Estimates for ideal, clean interfaces

According to estimated r2SCAN+rVV10, Pm-3m Sc3InN(100) on I4/mmm Ca2ZnN2(001) (remark: this method failed a lab check: work of separation) has a work of separation of 1.57 J/m². At the estimated r2SCAN+rVV10 level, I4/mmm TiH2(101) on Fm-3m Ni(111) shows a work of separation of 3.48 J/m². At the estimated r2SCAN+rVV10 level, a hexagonal ScTe(10-10)/orthorhombic Fe3Al2Si4(001) junction shows a work of separation of 1.34 J/m². At the estimated r2SCAN+rVV10 level, a tetragonal CrO2(110)/tetragonal MgSiAs2(101) junction (remark: this method failed a lab check: work of separation) shows a work of separation of 1.47 J/m². At the estimated r2SCAN+rVV10 level, a half-Heusler LiAlGe(110)/cubic BaSnO3(100) junction shows a work of separation of 1.91 J/m². At the estimated r2SCAN+rVV10 level, a rhombohedral Bi2Se3(0001)/rhombohedral Sb2Te3(0001) junction shows a work of separation of 0.32 J/m². At the estimated r2SCAN+rVV10 level, a γ′-Cu3Al(100)/B2 YAg(110) junction shows a work of separation of 2.64 J/m². According to estimated r2SCAN+rVV10, a C15 NdMg2(111)/tetragonal HfO2(101) junction (remark: this method failed a lab check: work of separation) has a work of separation of 1.53 J/m². According to estimated r2SCAN+rVV10, a tetragonal Zr5Te4(100)/Ruddlesden-Popper Ba2ZrS4(001) junction (remark: this method failed a lab check: work of separation) has a work of separation of 0.5 J/m². At the estimated r2SCAN+rVV10 level, Fm-3m VN(100) on I41md NbAs(101) shows a work of separation of 1.51 J/m². At the estimated r2SCAN+rVV10 level, a fcc Ni(110)/zinc-blende ZnTe(100) junction (remark: this method failed a lab check: work of separation) shows a work of separation of 1.77 J/m². At the estimated r2SCAN+rVV10 level, a C15 PrMg2(100)/body-centered tetragonal In(101) junction shows a work of separation of 1.89 J/m².